Surrogate-model predictions

Interstitial Cu next to interstitial Na in silicon was studied in ML-estimated HSE06, where its complex binding energy, Cu_i(0) + Na_i(+1) → Cu_i–Na_i(+1) equals 0.18 eV. Y on Ge's site next to interstitial Co in argutite (GeO2) was studied in ML-predicted HSE06, where its binding energy (positive if they attract) (Y_Ge(-1) + Co_i(+2) → Y_Ge–Co_i(+1)) equals 1.1 eV. Within ML-estimated HSE06, O replacing a S atom next to a Cr atom at an interstitial site in bulk 2H-MoS2 is found to have a binding energy (positive if they attract) (between neutral defects) of 0.2 eV. Within estimated HSE06, Cu substituting for Hf with C substituting for Zr as its nearest neighbour in HfZrO4 (Pc) (an ordered alloy) (remark: shallow levels aren't counted) is found to have a E(+2/+1) − E_VBM of 0.82 eV.